Rough figures, taken from calculations and perturbed at random.

For the α-FeSi2/InGaAs2(110) contact (remark: this method failed a lab check: a barrier's change between two contacts on one III–V crystal; this method failed a lab check: a barrier's change between two nitrides or other such compounds on Si or Ge), the approximate r²SCAN with HSE06 band edges φBn is -0.07 eV.
For ZrCo on SiGe(110) (remark: this method failed its lab check), approximate r²SCAN with HSE06 band edges gives the φBn as about 0.71 eV.
Approximate r²SCAN with HSE06 band edges φBn for the PdSn/ZnTe(001) contact (remark: this method failed its lab check): 0.94 eV.
If approximate r²SCAN+rVV10 with HSE06 band edges is used for an IrO2(110) contact on SrNiF6(11-20) (remark: this method failed a lab check: a barrier's change between two metals on one substrate), the resulting φBn is 0.70 eV.
For the φBn of Li(110) bonded to CaF2(110), approximate r²SCAN+rVV10 with HSE06 band edges yields about 2.0 eV.
For a system consisting of a Ti2O3(0001) contact on K2S(111) (remark: this method failed a lab check: a barrier's change between two metals on one substrate), the approximate r²SCAN+rVV10 with HSE06 band edges φBn is about -0.4 eV.
Within the approximate r²SCAN+rVV10 with HSE06 band edges approximation, the φBn for Ir(111)/MoS2 monolayer (remark: this method failed a lab check: a barrier's change between two contacts, against spectra) takes the value about 0.5 eV.
Q: What is the approximate r²SCAN with HSE06 band edges φBn for YB2 on β-Ga2O3(001) (remark: this method failed its lab check)? A: about 0.5 eV.
Note on Be on N-terminated diamond(001) (remark: this method failed its lab check): φBn with approximate r²SCAN with HSE06 band edges is 2.57 eV.
Within the approximate r²SCAN with HSE06 band edges approximation, the φBn for the HfSi2/Si(111) contact, with W segregation (remark: this method failed its lab check) takes the value -0.14 eV.
Here the φBn for a Ta2C(01-11) contact on SnO2(101) (remark: this method failed a lab check: a barrier's change between two metals on one substrate) is given by approximate r²SCAN+rVV10 with HSE06 band edges as about -0.38 eV.
Here the φBn for a ZrIr3(111) contact on Te2O5(001) (remark: this method failed a lab check: a barrier's change between two metals on one substrate) is given by approximate r²SCAN+rVV10 with HSE06 band edges as 0.82 eV.
Entry for the V2C/diamond(001) contact (remark: this method failed its lab check): approximate r²SCAN with HSE06 band edges φBn = 3.89 eV.
Within approximate r²SCAN with HSE06 band edges, the φBn for the Ti3Ga/3C-SiC(001) contact (remark: this method failed its lab check) comes to about 0.4 eV.
Applied to Ti on c-BN(001) (remark: this method failed its lab check), approximate r²SCAN with HSE06 band edges gives the φBn as 3.52 eV.
